# Approximate values from a learned model

Calculations on amorphous tantalum bismuth boron oxide (Bi/(Ta+Bi+B) = 0.31, B/(Ta+Bi+B) = 0.27) with ML-r2SCAN with HSE06's shift (remark: a learned potential made the glass; this method failed a lab check) yield a predicted Tauc gap of 4.29 eV.
With ML-r2SCAN with HSE06's shift, we obtain for amorphous titanium tantalum niobium germanium oxide (Ta/(Ti+Ta+Nb+Ge) = 0.2, Nb/(Ti+Ta+Nb+Ge) = 0.07, Ge/(Ti+Ta+Nb+Ge) = 0.04) (remark: a learned potential made the glass; this method failed a lab check) a predicted Tauc gap of 4.11 eV.